{"formula": "Ba2Sc2FeCu5O11", "sg": "P1", "case": "vacancy-mediated Ba self-diffusion, ion charge: 2, path: the easiest", "xc": "ML-HSE06 on a learned potential's paths", "migration barrier [eV]": 2.03}
{"formula": "V24Co3NiBi8", "sg": "Cmcm", "xc": "ML-DFT (r2SCAN)", "resistivity at 300 K [μΩ cm]": 202}
{"formula": "Ni2W3Nb", "sg": "R-3m", "xc": "ML-DFT (LDA)", "predicted band gap [eV]": 0.00}
{"formula": "Ca10Ta3V5Co4Rh2", "sg": "P-4m2", "xc": "ML-DFT (r2SCAN)", "formation energy [eV/atom]": -0.02}
{"formula": "Sr3Si6O9N4", "sg": "P3", "xc": "ML-DFT (r2SCAN)", "remark": "without LO-TO splitting", "highest zone-center phonon [cm-1]": 1131}
{"formula": "SrIn2Se2S8", "sg": "C2/c", "xc": "ML-DFT (r2SCAN)", "bulk modulus [GPa]": 22.2}
{"formula": "Tl13In3SnTe4Br10", "sg": "P63mc", "xc": "ML-r2SCAN+rVV10", "hole mass [m_e]": 0.57}
{"formula": "Pb5Hf5O14", "sg": "P1", "xc": "ML-r2SCAN+U", "remark": "without LO-TO splitting", "highest zone-center phonon [cm-1]": 763}